Calculated results with some random noise added

1. monoclinic HfO2, interstitial O immediately neighbouring the O interstitial: approximate HSE06 binding energy (positive if they attract) (O_i(-2) + O_i(0) → O_i–O_i(-2)) 0.37 eV